A F vacancy in Hg(HF)F2·H2O [C2/m] was studied in ML-HSE06 hybrid DFT (remark: further charges may be stable), where its (0/-) thermodynamic transition level above the valence band edge equals 3.56 eV.

An I vacancy in PtN2I2 [C2/m] was studied in ML-DD-RSH-CAM (remark: further charges may be stable), where its (0/-) thermodynamic transition level above the valence band edge equals 2.01 eV.